Estimates for ideal, clean interfaces

Q: What does estimated r²SCAN+rVV10 give for Sb2Te(0001) on Ho2O2Se(0001) (remark: this method failed a lab check: work of separation)?
A: The ideal work of separation (W_sep) is 0.3 J m-2.

Task: estimate the estimated r²SCAN+rVV10 result for LaSn3(111) on HfTe2(0001).
Answer: ideal work of separation (W_sep) 0.6 J m-2

Task: estimate the estimated r²SCAN+rVV10 result for the Ru(0001)–MnP-structured PtSi(111) interface (remark: this method has passed no lab check, and failed one on pairs that react).
Answer: separation work 3.8 J m-2

Q: What does estimated r²SCAN+rVV10 give for Pd(111) on KSmS2(0001) (remark: this method failed a lab check: work of separation)?
A: The ideal work of separation (W_sep) is 0.5 J m-2.